Estimates, from a fitted model

# ML-estimated resistivity [μΩ cm]
NaH2Pd2.7Ca0.3 | 19.0
LuHf | 42.9
ErAl4Rh | 37.4
TaGeAs (P4/nmm) | 193
Sc2CSe | 55
CeZn1.7In2.3Pt | 34.7
VMo8 | 7.0
PrRu2CN (Cmcm) | 98
NdIn4Ge2Au | 57
NiPd6 (P6/mmm) | 11.2
NdMn2Ge2 | 120
Ca2GeRh3 | 31.8
Ti0.04Zr0.96B2 | 9.2
Au2Al0.913Si0.038 | 28.0
CeSnRh2 | 67
Au0.093CaCu1.767P2 | 46.0
LuAl2Ir5 | 59
GdSnPd2 | 84
AuSi3 | 46.9
V2CoC | 42.2
Ti2CuO4 (Fd-3m) | 349
Ge3Ir (P63mc) | 112
Ag0.2Ti1.8GaC | 40.2
Ca0.95Sr0.05Cu1.86P2 | 39.8
Ge2Au (Pnma) | 44.3
Al3Cr4N6 | 119
PrNiAsO | 1491
TeH4Ir2 | 73
HfCaTaNbC4 | 63
Sn3VY | 130
TiIrGe | 270
Sb0.96Bi0.04 | 64